README: all listed values are machine-learned estimates of what the stated method would give and should not be cited as calculations or measurements. Some random noise has been added.

Using ML-estimated r2SCAN+rVV10, we find that the relaxed separation work (lower of the values for leaving the impurity on the film or on the substrate) for a film of Ru(0001) on rock salt-type SrO(110) with Si at an areal density of 13.4 nm^-2 at the interface (remark: this method failed a lab check: a work of adhesion's change between two substrates) is 2.11 J/m2.
[ML-estimated r2SCAN] The bulk-to-interface transfer energy (dopant energy at the best interface site minus that in the semiconductor) for Nb at an interstitial site sitting between the CaAl2 film and the Si(001) surface (remark: an idealized interface) is -1.1 eV.
ML-estimated HSE06 puts the binding energy (cost of moving the two defects far apart, all species neutral) for the nearest-neighbour configuration of the Cu_Si substitutional defect and the Cr_Si substitutional defect in SiGe at about 0.4 eV.
In this work, the neutral-pair binding energy (positive when the pair is more stable than its separate neutral parts) for one Sc atom in place of a host Si atom as a nearest neighbour of a single S interstitial in SiGe, ordered as zinc blende (the real alloy is random) at the ML-estimated HSE06 level is 1.9 eV.
This section concerns Co(0001) on MgWO4(010) (wolframite structure) with Cl at a dose of 7.3e14 cm^-2 trapped beneath the film (remark: not checked against measurements), whose relaxed separation work in ML-estimated r2SCAN is 0.0 J/m².
Here the bulk-to-interface segregation energy for substitutional Te at the interface that Si(110) forms with YIn3 (remark: an idealized interface) is given by ML-estimated r2SCAN as -3.0 eV.
The value we adopt for the ML-estimated r2SCAN interface segregation energy (lowest-energy interface site minus semiconductor bulk site) of amorphous La0.6Al0.4O1.5 on Ge(001) with an extra Cr atom between lattice sites at the interface (remark: an idealized interface; a learned potential made the glass) is -2.25 eV.
